Calculated results with some random noise added

formula	space group	case	theory	remark	result
monoclinic hafnia	-	In_{Hf}–Sr_{Hf} center	approximate HSE06	the host may rearrange around In_Hf–Sr_Hf(0); the host may rearrange around In_Hf–Sr_Hf(-1)	trap level E_t − E_v (0/1-) 0.82 eV
corundum (aluminum oxide)	-	Si_{Al}–Ti_{Al} center	approximate HSE06	-	trap level E_t − E_v (3-/4-) 8.06 eV
4H-SiC	P63mc	Ga on Si's site next to S on C's site	approximate HSE06	-	trap level E_t − E_v (1+/0) 2.98 eV